Output of a DFT surrogate for known or invented materials

1L Sb2Te3 in contact with Ta(111) / ML-r2SCAN+rVV10 with HSE06 band edges (remark: this method failed a lab check) / barrier height ΦBn 0.02 eV
HfMgTi2Ni2 [P-3, trigonal] / ML-HSE06 / estimated VBM–CBM gap 0.00 eV
ordered CdAs0.5P0.5 [P212121, orthorhombic], (011) slab, from the bulk band edges / ML-r2SCAN / E_vac − E_VBM 4.51 eV
BS2 [P21/c, monoclinic], O at the S position (O_{S}) / ML-DD-RSH-CAM (remark: further charges may be stable) / (+/0) thermodynamic transition level above the valence band edge 0.26 eV
Sr3AlSb3 [Pnma, orthorhombic] / ML-r2SCAN+rVV10 / estimated VBM–CBM gap 0.62 eV
BaCuAs2 [P21/m, monoclinic], (10-1) slab / ML-r2SCAN / work function 3.30 eV
In0.625Al0.375As0.6875Sb0.3125–InAs1−xSbx (x = 0.4375) heterointerface on InAs(001) / ML-HSE06 + spin-orbit coupling (remark: this method failed a lab check) / Ec(InAs0.5625Sb0.4375) - Ec(In0.625Al0.375As0.6875Sb0.3125) -0.35 eV
film of rhombohedral Bi(01-12) on orthorhombic Y3TaO7(110) / ML-r2SCAN+rVV10 (remark: this method failed a lab check) / work of separation 0.51 J/m2
Ba4CaGa10Ni15Pt [P-42m] / ML-r2SCAN / B0 67 GPa
amorphous P79N21 oxynitride with 50% N / ML-r2SCAN+rVV10 (remark: a learned potential made the glass) / tensile modulus 103 GPa
cubic LuPd(111) on an antifluorite K2S(111) substrate / ML-r2SCAN+rVV10 with HSE06 band edges (remark: this method failed a lab check) / barrier height ΦBn 0.14 eV
Cmcm NbB(010) on Fm-3m RbH(100) / ML-r2SCAN+rVV10 with HSE06 band edges (remark: this method failed a lab check) / barrier height ΦBn 0.13 eV
Cd4P2O9 [P-3c1, trigonal] / ML-r2SCAN / B0 141 GPa
BaSrBiSbO6 [P-1, triclinic] / ML-BEEF-vdW / formation enthalpy -2.10 eV per atom
Y4TiO4Se4 [C2/m, monoclinic], (601) slab / ML-r2SCAN / E_vac − E_VBM 5.47 eV
Na2PdBr2Cl4 [I4/mmm, tetragonal] / ML-HSE06 / optical permittivity ε_opt 4.72
K2Se5 [P212121, orthorhombic] / ML-HSE06 / estimated VBM–CBM gap 1.68 eV
Ni, isolated Si impurity / ML-r2SCAN / heat of solution ΔH_sol from the pure element -1.53 eV
NaCa4Eu2AgF16 [R3m, rhombohedral] / ML-HSE06 / estimated VBM–CBM gap 2.92 eV
Hf4Y2CN [P-3m1, trigonal] / ML-r2SCAN / plasma frequency ωp 2.72 eV
SrAs2O4 [C2/m, monoclinic] / ML-r2SCAN0 (remark: without LO-TO splitting) / highest-frequency Γ mode without LO–TO splitting 863 cm⁻¹
TeO2 [C2/c], F on O's site, in the growth that favours it most / ML-r2SCAN+rVV10 with HSE06 band edges (remark: further charges may be stable) / midgap formation energy 0.63 eV
SrAl2Si2O8 [P-3c1] / ML-HSE06 / estimated VBM–CBM gap 6.51 eV
Ba2IrSi3 [Fmmm, orthorhombic], (012) slab / ML-r2SCAN / surface formation energy 0.76 J/m2